Surrogate-model predictions

| formula | functional | remark | work of separation [J m⁻²] |
|---|---|---|---|
| NbRh3(110) [Pm-3m] on top of NiB(111) [Cmcm] | ML-r²SCAN+rVV10 | - | 4.1 |
| Pm-3m HfIr3(100) on Pnma TlAgTe(100) | ML-r²SCAN+rVV10 | this method failed a lab check: work of separation | 2.2 |
| Cu2SnTe3(121) [Imm2] on top of TiSi2(010) [Fddd] | ML-r²SCAN+rVV10 | - | 1.5 |
| CaSnO3(100) [Pnma] on top of CaF2(110) [Fm-3m] | ML-r²SCAN+rVV10 | - | 1.2 |
| Fm-3m NiSi2(110) on P-3m1 Sb2Te(0001) | ML-r²SCAN+rVV10 | - | 0.7 |
| Ti2AlN(0001) [P6_3/mmc] on top of Ta2B(101) [I4/mcm] | ML-r²SCAN+rVV10 | - | 4.6 |
| I4/mmm WSi2(101) on R-3c GaF3(0001) | ML-r²SCAN+rVV10 | this method failed a lab check: work of separation | 1.8 |
| P3121 BeF2(10-10) on R-3 ZnTiO3(0001) | ML-r²SCAN+rVV10 | - | 1.1 |
| PaAs(100) [Fm-3m] on top of Si3Ge(210) [P-4m2] [diamond structure (310)] | ML-r²SCAN+rVV10 | this method failed a lab check: work of separation | 1.6 |
| Bi(0001) [R-3m] on top of MgSe(100) [Fm-3m] | ML-r²SCAN+rVV10 | this method failed a lab check: work of separation | 0.4 |
| Sb(0001)/wurtzite-structured ZnO(11−20) interface | ML-r²SCAN+rVV10 | this method failed a lab check: a work of adhesion's change between two substrates | 0.5 |
| TiAlN2(110) [P4/mmm] [rock salt (100)] on top of GaN(110) [F-43m] | ML-r²SCAN+rVV10 | this method failed a lab check: work of separation | 1.5 |